Cd0.4375Mg0.5625S0.9375Se0.0625/Zn0.625Cd0.375Se, coherently strained to (001)-oriented GaP | ML-HSE06 with spin–orbit coupling (remark: this method failed a lab check) | hole barrier from the first layer into the second -1.10 eV
Li2Al2Mo3TeO16 (#1) | ML-DFT-r2SCAN | bulk modulus 87 GPa
V6IrPt (Pm-3) | ML-DFT-r2SCAN | plasma frequency 3.19 eV
BaHfSe2S (#62) | ML-DFT-r2SCAN | electronic permittivity by r2SCAN 8.1
LaBiOS2 (#129), (103) face | ML-DFT-r2SCAN | surface energy 0.51 J/m2
Na3BeZn2P3 (Pca21), (201) surface, from the bulk band edges | ML-DFT-HSE06 | ionization energy 3.90 eV
Sr2BN2Cl (#166) | ML-DFT-r2SCAN | mean electron mass 0.44 m_e
Sc5In2Te2 (Cmce) | ML-DFT-r2SCAN | estimated band gap 0.00 eV